Surrogate-model predictions

rhombohedral AlF3(10-14)/trigonal Li2ZrF6(10-10) interface by ML-estimated r2SCAN+rVV10 -> work of separation W_sep 0.97 J/m^2
monoclinic NbAs2(10-1)/monoclinic Y2SiO5(20-1) interface by ML-estimated r2SCAN+rVV10 (remark: this method failed a lab check: work of separation) -> work of separation W_sep 0.88 J/m^2
cubic CaF2(111)/orthorhombic SrZnO2(001) interface by ML-estimated r2SCAN+rVV10 -> work of separation W_sep 1.38 J/m^2
tetragonal Mn2Au(001)/tetragonal Nb4O5(100) interface by ML-estimated r2SCAN+rVV10 -> work of separation W_sep 3.21 J/m^2
orthorhombic Sr2SnS4(010)/tetragonal Sr4As2O(001) interface by ML-estimated r2SCAN+rVV10 -> work of separation W_sep 0.79 J/m^2
Pnma Cr3C(011) on Fd-3m SrPd2(100) by ML-estimated r2SCAN+rVV10 -> work of separation W_sep 2.95 J/m^2
orthorhombic Nb2B3(111)/CsCl-type TiRe(100) interface by ML-estimated r2SCAN+rVV10 -> work of separation W_sep 5.04 J/m^2
cubic YSe(100)/cubic ZnSe(110) interface by ML-estimated r2SCAN+rVV10 (remark: this method failed a lab check: work of separation) -> work of separation W_sep 0.59 J/m^2
tetragonal ScVO4(100)/cubic RuSi(110) interface by ML-estimated r2SCAN+rVV10 -> work of separation W_sep 0.85 J/m^2
hexagonal Sc5Si3(0001)/rhombohedral NaHoS2(0001) interface by ML-estimated r2SCAN+rVV10 (remark: this method failed a lab check: work of separation) -> work of separation W_sep 1.58 J/m^2
P63/mcm Nb5N6(0001) on R-3m As(0001) by ML-estimated r2SCAN+rVV10 -> work of separation W_sep 1.78 J/m^2
Fd-3m ZnAl2O4(110) on F-43m SiGe(110) by ML-estimated r2SCAN+rVV10 -> work of separation W_sep 1.62 J/m^2